According to ML-r2SCAN+U, rhombohedral Sr4NiRe2O12 (space group R-3m) has a predicted band gap of 2.3 eV.